Estimated by a model fitted to DFT

| compound | space group | system | theory | result |
|---|---|---|---|---|
| β-Ga2O3 | C2/m | Br on O's site next to C on O's site | surrogate HSE06 | binding energy of the neutral pair 0.93 eV |
| monoclinic HfO2 | P21/c | complex of substitutional Sn on the Hf sublattice and a N_i interstitial | surrogate HSE06 | complex binding energy for total charge -3 0.41 eV |
| 3C-SiC | F-43m | complex of boron on the silicon site and sulfur replacing a carbon atom | ML-estimated HSE06 | neutral-state association energy 3.93 eV |
| bixbyite In2O3 | Ia-3 | one Cu atom in place of a host In atom and Fe at an interstitial site side by side | ML-predicted HSE06 | binding energy (positive if they attract) (Cu_In(-2) + Fe_i(+2) → Cu_In–Fe_i(0)) 2.73 eV |
| monoclinic ZrO2 | - | Ba_Zr-Fe_Zr complex | estimated HSE06 | binding energy of the neutral pair 1.13 eV |
| theta-Al2O3 | - | one Ga atom in place of a host Al atom paired with Ni occupying one Al site at nearest-neighbour distance | ML-HSE06 | binding energy for E_F pinned at the conduction band's bottom -0.03 eV |
| alpha-quartz SiO2 | P3221 | B_Si substitutional defect with the Sr-on-Si substitution as its nearest neighbour | estimated HSE06 | binding energy for E_F pinned at mid-gap -0.04 eV |
| A-type La2O3 | - | As_O substitution next to Ta at a La site | estimated HSE06 | defect-pair binding energy for As_O(+1) + Ta_La(+2) → As_O–Ta_La(+3) 0.82 eV |
| hafnon, HfSiO4 | - | germanium in place of one hafnium atom beside carbon at a silicon site | ML-estimated HSE06 | binding energy of the pair in charge state +2 0.45 eV |
| diamond cubic Si | - | defect pair of an iron interstitial defect and a vanadium interstitial defect | surrogate HSE06 | binding energy of the complex (neutral pair from neutral constituents, positive if bound) 0.74 eV |
| beta-Si3N4 | P63/m | single C interstitial paired with Sn at a site normally held by Si at nearest-neighbour distance | ML-predicted HSE06 | pair binding energy at total charge -2 0.82 eV |
| wurtzite AlN | - | W at a site normally held by Al directly beside C on the N sublattice | surrogate HSE06 | stabilization energy of the pair in C_N(-1) + W_Al(0) → C_N–W_Al(-1) 0.58 eV |